ordered GeSe0.5S1.5 (space group Cm, no. 8), N substituting for S (N_S) by ML-HSE06 (remark: further charges may be stable) → ε(-1/0) − E_v 1.3 eV
Y2WO6 (space group P212121), Ni on W's site by ML-r²SCAN with HSE06 band edges (remark: further charges may be stable) → ε(-1/0) − E_v 1.4 eV
KZnAlAs2 (space group P3m1, no. 156), vacant Zn site (Va_Zn) by ML-r²SCAN+rVV10 with HSE06 band edges (remark: further charges may be stable) → ε(-1/0) − E_v 0.0 eV
Ba2MgC6O6N6 (space group R-3), Hf on N's site by ML-HSE06 (remark: further charges may be stable) → ε(-1/0) − E_v 4.5 eV
Ba2Ga6O11 (space group Pnnm, no. 58), K substituting for Ba (K_Ba) by ML-r²SCAN with HSE06 band edges (remark: further charges may be stable) → ε(-1/0) − E_v 1.2 eV
In4SnO7 (space group Pmn21, no. 31), Mg substituting for In (Mg_In) by ML-HSE06 (remark: further charges may be stable) → ε(-1/0) − E_v 0.7 eV
Au2Hf2O5 (space group C2), Zr on Hf's site by ML-PBE0 (remark: further charges may be stable) → ε(-1/0) − E_v 2.4 eV
CuMg2GaSe4 (space group I-42m), Li on Mg's site by ML-r²SCAN with HSE06 band edges (remark: further charges may be stable) → ε(-1/0) − E_v 0.5 eV
Cd3(VO4)2 (space group P21/c, no. 14), Li substituting for Cd (Li_Cd) by ML-HSE06 (remark: further charges may be stable) → ε(-1/0) − E_v 0.6 eV
RaNiS2 (space group Cmcm, no. 63), vacant Ra site (Va_Ra) by ML-HSE06 (remark: further charges may be stable) → ε(-1/0) − E_v 0.2 eV
TbPO4 (space group I41/amd), Fe on Tb's site by ML-HSE06 (remark: further charges may be stable; 4f levels left out) → ε(-1/0) − E_v 1.9 eV
calcium selenide (CaSe) (space group Fm-3m, no. 225), P substituting for Se (P_Se) by ML-DD-RSH-CAM (remark: further charges may be stable) → ε(-1/0) − E_v 1.4 eV
Ba4Al2Te2Se5 (space group P4/mbm, no. 127), vacant Te site (Va_Te) by ML-r²SCAN+rVV10 with HSE06 band edges (remark: further charges may be stable) → ε(-1/0) − E_v 2.4 eV
ZnAlPS (space group Pca21, no. 29), Al-on-S antisite (Al_S) by ML-r²SCAN+rVV10 with HSE06 band edges (remark: further charges may be stable) → ε(-1/0) − E_v 1.9 eV
calcium indate (CaIn2O4) (space group Fd-3m, no. 227), Mg substituting for In (Mg_In) by ML-HSE06 (remark: further charges may be stable) → ε(-1/0) − E_v 0.7 eV
zinc silicon phosphide (ZnSiP2) (space group I-42d, no. 122), Ge substituting for Si (Ge_Si) by ML-DD-RSH-CAM (remark: further charges may be stable) → ε(-1/0) − E_v 2.2 eV
Cu8SnGe3O12 (space group P4/mmm, no. 123), Cu-on-Ge antisite (Cu_Ge) by ML-r²SCAN with HSE06 band edges (remark: further charges may be stable) → ε(-1/0) − E_v 0.7 eV
KNa(SH)2 (space group C2/m, no. 12), P substituting for S (P_S) by ML-r²SCAN with HSE06 band edges (remark: further charges may be stable) → ε(-1/0) − E_v 2.4 eV
Mg4Si3Ag8GeSe16 (space group C2, no. 5), Ge-on-Se antisite (Ge_Se) by ML-HSE06 (remark: further charges may be stable) → ε(-1/0) − E_v 1.2 eV
(H3O)NaSO4 (space group Pna21), H vacancy by ML-HSE06 (remark: further charges may be stable) → ε(-1/0) − E_v 1.7 eV
TeO2 (space group C2/c), Ag on Te's site by ML-r²SCAN+rVV10 with HSE06 band edges (remark: further charges may be stable) → ε(-1/0) − E_v 1.0 eV
monoclinic zinc diarsenide, Co substituting for As (Co_As) by ML-r²SCAN with HSE06 band edges (remark: further charges may be stable) → ε(-1/0) − E_v 0.4 eV
diopside-type CaMgGe2O6, Al substituting for Ge (Al_Ge) by ML-r²SCAN with HSE06 band edges (remark: further charges may be stable) → ε(-1/0) − E_v 1.4 eV
CaB4S7 (space group Pmn21, no. 31), Si substituting for B (Si_B) by ML-HSE06 (remark: further charges may be stable) → ε(-1/0) − E_v 2.8 eV